Predictions of a model fitted to DFT for real and hypothetical materials (not simulated directly)

| Crystal | Space group | Theory | Remark | Estimated band gap [eV] |
|---|---|---|---|---|
| Ca21YCu29Sn29 | C2/m | ML-r²SCAN | - | 0.00 |
| MgCo4In6 | I-42m | ML-r²SCAN | - | 0.00 |
| Ta7Sr16Al9 | Fm-3m | ML-r²SCAN | - | 0.00 |
| PtCuRh | F-43m | ML-r²SCAN | - | 0.00 |
| ZnV4(PO4)6 | P-1 | ML-r2SCAN+U | - | 1.04 |
| Lu2TeS2 | Immm | ML-r2SCAN+rVV10 | - | 1.95 |
| NaLi2PS4 | I-42m | ML-r2SCAN+rVV10 | - | 2.87 |
| MgSiAs2 | I-42d | ML-r2SCAN+rVV10 | - | 1.44 |
| MgLa4O6 | Cmcm | ML-r²SCAN | - | 0.00 |
| La4SrOCl4 | R-3m | ML-r2SCAN+rVV10 | - | 0.00 |
| CaTiZrO6 | P-31c | ML-r²SCAN | - | 2.19 |
| Y14Hf9Co6Cu12Ni6 | P-62m | ML-r²SCAN | - | 0.00 |
| B4CO4 | I-4 | ML-r²SCAN | - | 6.22 |
| DyTaN2 | Pnma | ML-r²SCAN | 4f levels left out | 0.00 |
| NaGa2F7 | R-3 | ML-r2SCAN+D4 | - | 6.48 |
| CaCrAl11 | C2/m | ML-r²SCAN | - | 0.00 |
| MgAuGe3 | P21/m | ML-r²SCAN | - | 0.00 |
| BaPdAl3 | P1 | ML-r²SCAN | - | 0.00 |
| TiNb2O6 | P321 | ML-r²SCAN | - | 0.00 |
| Li2Al3V6Si3O19 | P21/c | ML-r2SCAN+U+rVV10 | - | 0.50 |
| AlHfF7 | P21/c | ML-r²SCAN | - | 7.48 |
| Li6Cu19SiP9 | P4/mmm | ML-r²SCAN | - | 0.00 |
| Sc5Ge2Sb | I4/mcm | ML-r²SCAN | - | 0.00 |
| Na4BN2Cl | P21/m | ML-r²SCAN | - | 2.00 |